These calculated values have been blurred a little, so none is exact.

Within the approximate HSE06 hybrid DFT approximation, the metastable transition level above valence band (-2/-3) for the Mg–Ta complex (Mg_Hf–Ta_Hf) in ferroelectric orthorhombic HfO2 takes the value about 5.7 eV.
When the Nb–vacancy complex (Nb_Zr–V_Zr) in monoclinic ZrO2 (No. 14) is treated with approximate r2SCAN meta-GGA, the metastable transition level above valence band (-1/-2) is about 0.68 eV.
Modelling La on Zr's site next to interstitial H in ZrSiO4 (I41/amd) with approximate HSE06 hybrid DFT, one finds that the metastable transition level above valence band (-1/-2) is 4.0 eV.
Checked the approximate r2SCAN meta-GGA metastable transition level above valence band (-1/-2) for the F–vacancy complex (F_O–V_Sc) in cubic Sc2O3 (No. 206) and got 0.67 eV.
Approximate PBE0 metastable transition level above valence band (+1/0) for the Al–C complex (Al_Hf–C_O) in ZrHfO4 (No. 7, ordered alloy): 3.3 eV.
